Surrogate-model predictions for known or invented materials (not calculations).

Compound & Space group & Case & Functional & Remark & Result \\
\hline
Sc2Ce2O7 & Pmmn & - & ML-r²SCAN & - & shear modulus 80 GPa \\
Zr2MgPt2 & Immm & (011) surface & ML-r²SCAN & - & E_vac − EF 3.7 eV \\
Ag2GeO3 & P212121 & Ga dopant on a Ge site & ML-HSE & further charges may be stable & (0/-) charge transition level above the VBM 0.4 eV \\
Mo2C(101) on CuBSe2(110) & - & - & ML-r2SCAN+rVV10 & this method failed a lab check & ideal work of separation 2.2 J/m2 \\
MnZnCu3Pt3 intermetallic & C2/m & - & ML-r²SCAN & - & bulk modulus 185 GPa \\
MgBeSe2 (magnesium beryllium selenide) & I-42d & (110) surface & ML-RPBE & - & energy of hydrogen adsorption with the revised Perdew–Burke–Ernzerhof (RPBE) functional 1.6 eV \\
amorphous Y0.9Ge0.1O1.55 on Si & - & - & ML-r2SCAN with hybrid band edges & a learned potential made the glass; this method failed a lab check & conduction band offset (Y0.9Ge0.1O1.55 relative to Si) 1.6 eV \\
HgCdTe2(100) [zincblende (110)] covered by Ni3Ge(111) & - & - & ML-r2SCAN+rVV10 with HSE06 band edges & this method failed a lab check & Schottky barrier to the conduction band -0.5 eV \\